Surrogate-model predictions for known or invented materials (not calculations).

We ran ML-r2SCAN with HSE06's shift on a-Hf$_{0.42}$Sn$_{0.4}$Al$_{0.18}$O$_{x}$N$_{y}$ (N/(N+O) = 0.06) (remark: a learned potential made the glass; this method failed a lab check) and found that its predicted Tauc-plot optical bandgap is 3.57 eV. When a-Si$_{0.93}$Y$_{0.07}$O$_{1.965}$ is calculated with an ML model of a learned potential, the mass density (ρ) is 2.35 g/cc. When Ga3 Ho5 in P6$_{3}$/mcm, no. 193 is calculated with ML-DFT (r2SCAN), the compression modulus is 60 GPa. When As3 Hf4 Li1 in P-31m, no. 162 is calculated with ML-DFT (r2SCAN), the compression modulus is 118 GPa. When the Al host with Mg solute at T = 700 K is calculated with ML-DFT (r2SCAN), the grain boundary segregation free energy is -0.31 eV. When the (100) face of In1 Sn3 V1 in Cmcm, no. 63 is calculated with ML-DFT (r2SCAN), the work function is 4.20 eV. When a neutral Al-site vacancy in Al1 Mg1 Na1 Te4 Zn1 in I-4, no. 82 (Al-rich) is calculated with ML-DFT (r2SCAN), the ΔE$_{f}$ is 3.68 eV. We ran ML-r2SCAN+rVV10 on a-Ti$_{0.52}$B$_{0.48}$O$_{x}$N$_{y}$ (N/(N+O) = 0.32) (remark: a learned potential made the glass) and found that its energy of formation ΔE$_{f}$ is -2.31 eV per atom. We ran ML-DFT (r2SCAN) on Br3 F3 Li4 N6 Zn8 in C2, no. 5 and found that its electron effective mass is 0.50 m₀. We ran ML-QSGW on HgAlSbTe in C2 and found that its predicted bandgap is 1.47 eV. We ran ML-r2SCAN+U on Ge1 O4 Ti1 in Cmcm, no. 63 and found that its E$_{f}$ is -2.50 eV per atom. We ran ML-hybrid DFT (HSE06) on the (011) face of Mo2 O6 Si1 in Pnma, no. 62 (from the bulk band edges) and found that its ionization energy is 6.43 eV.